Machine-learning estimates, not calculations

Calculations on tetragonal Pt3Ge(101) deposited on cubic CoAl(110) with ML-predicted r²SCAN+rVV10 yield a work of separation W_sep of 3.65 J/m^2.

Calculations on R-3m Bi(01-12) on Pnma Ni2Si(100) with ML-predicted r²SCAN+rVV10 yield a work of separation W_sep of 2.02 J/m^2.

Calculations on cubic FeNi3(111) deposited on antifluorite Na2O(111) with ML-predicted r²SCAN+rVV10 (remark: this method failed a lab check: work of separation) yield a work of separation W_sep of 0.67 J/m^2.

With ML-predicted r²SCAN+rVV10, we obtain for L12 NbIr3(110) deposited on cubic TaN(100) a work of separation W_sep of 4.07 J/m^2.

Calculations on cubic LuMg(110) deposited on rhombohedral RbLaS2(10-14) with ML-predicted r²SCAN+rVV10 (remark: this method failed a lab check: work of separation) yield a work of separation W_sep of 0.77 J/m^2.

Calculations on tetragonal Nb5Se4(110) deposited on cubic RbBr(110) with ML-predicted r²SCAN+rVV10 (remark: this method failed a lab check: work of separation) yield a work of separation W_sep of 0.33 J/m^2.

With ML-predicted r²SCAN+rVV10, we obtain for the Pt(001)/YAlO3(100) interface (remark: this method failed a lab check: a work of adhesion's change between two substrates) a work of separation W_sep of 1.58 J/m^2.

With ML-predicted r²SCAN+rVV10, we obtain for P63/mmc Ru(0001) on P63mc PbI2(0001) [4H polytype] (remark: this method failed a lab check: work of separation) a work of separation W_sep of 0.57 J/m^2.